Neural-network predictions.

Crystal; Symmetry; Theory; Remark; Predicted electronic band gap [eV]
Sm2Sn2Mo2O9; Fd-3m; ML-hybrid DFT (HSE06); 4f levels left out; 1.3